Please note that all values here are machine-learned estimates of the indicated method's results, not actual calculations or measurements. Some random noise has been added.

For interstitial Cr at the interface that SiGe(001) forms with IrSi (MnP type) (remark: an idealized interface), the estimated r2SCAN bulk-to-interface transfer energy (dopant energy at the best interface site minus that in the semiconductor) is -1.9 eV.
For the BeC3V complex in silicon, the estimated HSE06 total binding energy (fully separated minus clustered, neutral charge states throughout) is 3.3 eV.
The neutral-pair binding energy (positive when the pair is more stable than its separate neutral parts) that estimated HSE06 assigns to a single N interstitial directly beside substitutional Ba in Ge (Fd-3m) is about 1.9 eV.
The short answer is that the estimated HSE06 association energy (energy released on pairing, with all species neutral) for O at an interstitial site adjacent to a substitutional Sr atom in C (Fd-3m) is 2.69 eV.
The entry for the V_Ce defect as a nearest neighbour of a single H interstitial in fluorite CeO2 records the estimated HSE06 binding energy (cost of moving the two defects far apart, all species neutral) as about 3.5 eV.
According to estimated HSE06, the pairwise binding energy for interstitial Sc and the Ag interstitial on neighbouring sites in SiGe (remark: all defects neutral) equals 0.7 eV.
For Al on a host lattice site at the SiGe(110) face beneath a layer of Al (fcc) (remark: an idealized interface), estimated r2SCAN gives the interfacial dopant segregation energy as -0.30 eV.
